Estimates, from a fitted model

For each compound: ML-estimated band gap [eV]; ML-estimated formation enthalpy [eV/at.]; ML-estimated melting point [kelvin]
thallium potassium holmium selenide (Tl₀.₉₂K₀.₀₈HoSe₂) = 1.53, -1.53, 1500
CuGeCS₄ = 2.11, -0.18, 710
Be3CeP3 = 0.44, -0.82, 1800
EuCu₁.₉Cs₀.₁SnSe₄ = 1.61, -0.88, 1100
BiS0.8ClO0.2 = 1.90, -0.82, 790
Sm(InO₂)₃ = 3.22, -2.39, 2200
lanthanum magnesium indium oxide (La₂MgIn₂O₇) = 4.07, -2.88, 2100
CrSm₀.₁₅Ge₀.₈₅Te₃ [#148] = 0.35, -0.38, 1100
magnesium calcium gallium oxide (Mg₀.₈₉₂₄Ca₀.₀₂₇₆Ga₂O₄) = 5.35, -2.54, 2100
Li₀.₉₅C₀.₀₅MgN = 3.21, -0.83, 1400
RbVCuTe3 = 0.23, -0.58, 980
PtSe₁.₆S₀.₄ = 0.84, -0.37, 1200
Ba₂Sm₀.₈B₀.₂InSe₅ = 2.19, -1.73, 1400
YCa2VN4 = 2.28, -1.43, 2000
WO₂.₆F₀.₄ = 3.41, -2.27, 1500
La₃SiTe₆Br = 1.38, -1.43, 1400
NaB₃P₂Se₁₀ [#88] = 2.53, -0.31, 720
CsLiW3O10 = 3.50, -2.29, 1300
Sn₀.₂₅Pt₀.₇₅O₂N₀.₀₀₄₂ [#225] = 1.76, -0.92, 1600
beryllium indium telluride (BeIn₂Te₄) = 1.51, -0.41, 1100
indium manganese palladium oxide (In₂Mn₁.₆Pd₀.₄O₇) = 1.70, -1.74, 1600
NaTaGe0.9Si0.1O5 = 4.39, -2.56, 1600
cesium strontium bromide (Cs₄SrBr₆) = 6.35, -2.20, 970
La₃AgGeS₇ = 2.61, -1.74, 1600